Predictions of a model fitted to DFT (not simulated directly)

compound & symmetry & case & method & remark & result \\
\hline
GeC & P3m1, trigonal & - & ML-r2SCAN & - & α$_{V}$/3 at 300 K 3.2 10⁻⁶/K \\
CaTiO$_{3}$ (001) (orthorhombic perovskite type)–RuAl (110) interface & - & - & ML-r²SCAN+rVV10 with HSE06 band edges & - & Φ$_{Bn}$ 0.22 eV \\
MgCrF$_{5}$ & Immm, orthorhombic & - & ML-r²SCAN+U & - & CBM effective mass 1.71 mₑ \\
LaScNi$_{2}$Ge$_{4}$ & Amm2, orthorhombic & - & ML-r2SCAN & - & shear modulus G 49.0 GPa \\
VTi$_{3}$ & Pm-3m, cubic & - & ML-r2SCAN & - & α$_{V}$/3 at 300 K 8.0 10⁻⁶/K \\
NaTlMgCl$_{6}$ & P-31c, trigonal & at T = 300 K & ML-r²SCAN+rVV10 & - & phonon thermal conductivity of the isotopically pure crystal 1.08 W/(m·K) \\
ZrPt3 on InAlP2(110) & - & - & ML-r2SCAN & - & interfacial energy 0.74 J/m2 \\
melt-quenched amorphous Al$_{42}$Te$_{54}$S$_{4}$ (at.%) & - & - & ML-r2SCAN & a learned potential made the glass & ε(0) 11.9 \\